Learned estimates of DFT results for possibly hypothetical materials:

[ML-r2SCAN+rVV10 with HSE06 band edges] tetragonal TaRu(110)/cubic GeTe(111) (remark: this method failed a lab check): n-type barrier height = 0.20 eV
[ML-r2SCAN+rVV10 with HSE06 band edges] Fm-3m CoSi2(110) on Pnma SrSnO3(001) (remark: this method failed a lab check): n-type barrier height = 0.03 eV